{"compound": "Mn2FeO3", "space_group": "No. 63", "method": "ML-r²SCAN+U", "electron band mass [m₀]": 0.5}
{"compound": "LiHo(BH4)4", "space_group": "P-1", "method": "ML-r²SCAN+rVV10", "electron band mass [m₀]": 2.2}
{"compound": "Na4BaHg3F12", "space_group": "P1", "method": "ML-r2SCAN", "electron band mass [m₀]": 0.7}
{"compound": "FePtTeO6", "space_group": "No. 102", "method": "ML-r²SCAN+U", "electron band mass [m₀]": 0.7}
{"compound": "BaSrAl4O8", "space_group": "No. 40", "method": "ML-r2SCAN", "electron band mass [m₀]": 0.4}
{"compound": "Sr3Th2Mg3B10O25", "space_group": "No. 2", "method": "ML-r2SCAN", "electron band mass [m₀]": 11}
{"compound": "AlMo4S8", "space_group": "No. 216", "method": "ML-r2SCAN", "electron band mass [m₀]": 9}
{"compound": "Fr2NaCuF6", "space_group": "No. 225", "method": "ML-r2SCAN", "electron band mass [m₀]": 13}
{"compound": "TlBC4N4", "space_group": "No. 88", "method": "ML-r2SCAN", "electron band mass [m₀]": 4}
{"compound": "Si(MoO4)2", "space_group": "No. 58", "method": "ML-HSE06 with spin-orbit coupling where it matters, over all directions", "electron band mass [m₀]": 1.1}
{"compound": "Sr2Ni(BO3)2", "space_group": "No. 166", "method": "ML-r²SCAN+U", "electron band mass [m₀]": 8}
{"compound": "CaTiV(PO4)3", "space_group": "No. 161", "method": "ML-r²SCAN+U", "electron band mass [m₀]": 20}
{"compound": "Na3UAg3O6", "space_group": "No. 148", "method": "ML-r2SCAN", "electron band mass [m₀]": 15}
{"compound": "KCd2ScF8", "space_group": "No. 1", "method": "ML-r2SCAN", "electron band mass [m₀]": 0.6}
{"compound": "KCeBr5", "space_group": "No. 15", "method": "ML-r²SCAN+rVV10", "electron band mass [m₀]": 48}
{"compound": "YSe3", "space_group": "C2", "method": "ML-r²SCAN+rVV10", "electron band mass [m₀]": 0.4}
{"compound": "BaSn3S4", "space_group": "No. 8", "method": "ML-r²SCAN+rVV10", "electron band mass [m₀]": 0.4}
{"compound": "Ca2MnTiS5", "space_group": "Cmc21", "method": "ML-r2SCAN", "electron band mass [m₀]": 1.1}
{"compound": "AlF3·2H2O", "space_group": "No. 14", "method": "ML-r²SCAN+U+rVV10", "electron band mass [m₀]": 0.5}
{"compound": "Sr4NbV3Se4N4", "space_group": "No. 63", "method": "ML-r2SCAN", "electron band mass [m₀]": 1.8}
{"compound": "K3Pr3ZnS7", "space_group": "No. 114", "method": "ML-r²SCAN, without spin-orbit coupling, over all directions", "electron band mass [m₀]": 0.6}
{"compound": "CsLiAl26O42", "space_group": "No. 25", "method": "ML-r2SCAN", "electron band mass [m₀]": 7}
{"compound": "RbCs2Ca3H9", "space_group": "No. 166", "method": "ML-r2SCAN", "electron band mass [m₀]": 0.7}
{"compound": "CaZr2O5", "space_group": "No. 64", "method": "ML-HSE06 with spin-orbit coupling where it matters, over all directions", "electron band mass [m₀]": 1.1}
{"compound": "Mg2Co3CrSe8", "space_group": "No. 166", "method": "ML-r2SCAN", "electron band mass [m₀]": 0.8}
{"compound": "Rb3AsO3Se", "space_group": "No. 11", "method": "ML-r2SCAN", "electron band mass [m₀]": 0.4}
{"compound": "KSr(CO3)F", "space_group": "No. 187", "method": "ML-r2SCAN", "electron band mass [m₀]": 0.6}
{"compound": "Mg4HfN4", "space_group": "No. 87", "method": "ML-r²SCAN, without spin-orbit coupling, over all directions", "electron band mass [m₀]": 0.4}
{"compound": "SrKAgSe", "space_group": "F-43m", "method": "ML-r²SCAN+rVV10", "electron band mass [m₀]": 0.25}
{"compound": "H11C9S3NO4", "space_group": "P21", "method": "ML-r²SCAN+U", "electron band mass [m₀]": 9}
{"compound": "C9H19O4AsSi", "space_group": "No. 4", "method": "ML-r²SCAN+rVV10", "electron band mass [m₀]": 4}
{"compound": "CuAsSe2", "space_group": "No. 4", "method": "ML-r²SCAN+rVV10", "electron band mass [m₀]": 0.5}